Surrogate-model predictions

Fm-3m HfC(100) covered by P4/mmm CoPt(001) by estimated r²SCAN+rVV10 => W_sep 3.22 J/m2
P213 PtAl(111) on Pnma SrGd2O4(100) by estimated r²SCAN+rVV10 (remark: this method failed a lab check: work of separation) => W_sep 1.22 J/m2
I4/mcm Co2B(211) on P4/mmm K2PtCl4(001) by estimated r²SCAN+rVV10 (remark: this method failed a lab check: work of separation) => W_sep 0.28 J/m2
P-6m2 TaN(11-20) on Pnma PdGe(101) by estimated r²SCAN+rVV10 => W_sep 2.8 J/m2
P4/mmm Sr2Nb5O9(001) covered by Pm-3m RuAl(110) by estimated r²SCAN+rVV10 => W_sep 1.85 J/m2
P63mc AlN(10-10) covered by Fm-3m Au(100) by estimated r²SCAN+rVV10 (remark: this method failed a lab check: work of separation) => W_sep 1.86 J/m2
P63/mmc ScTe(10-10) on Pm-3m CoAl(110) by estimated r²SCAN+rVV10 => W_sep 1.31 J/m2
F-43m BeTe(110) covered by R-3c NdAlO3(01-12) by estimated r²SCAN+rVV10 => W_sep 0.76 J/m2
P212121 BaSiO3(001) covered by P63/mmc MoSe2(0001) by estimated r²SCAN+rVV10 => W_sep 0.33 J/m2
P2/c LuTaO4(010) covered by I41/a CaMoO4(112) by estimated r²SCAN+rVV10 => W_sep 1.06 J/m2
R-3 ScCl3(0001) covered by P21/m MoTe2(001) by estimated r²SCAN+rVV10 (remark: this method failed a lab check: work of separation) => W_sep 0.21 J/m2
Pnma TiSi(110) on P63/mmc Tm(0001) by estimated r²SCAN+rVV10 => W_sep 2.98 J/m2
interface between Ru(0001) and SrMoO3(110) by estimated r²SCAN+rVV10 (remark: this method has passed no lab check, and failed one on pairs that react) => W_sep 2.3 J/m2
Pnma Cr3C(001) on Fm-3m Co(100) by estimated r²SCAN+rVV10 => W_sep 5.42 J/m2
Pnma NiGe(101) covered by Fm-3m Au(100) by estimated r²SCAN+rVV10 => W_sep 2.52 J/m2
Im-3m Ta(110) covered by Fd-3m YPt2(110) by estimated r²SCAN+rVV10 => W_sep 4.17 J/m2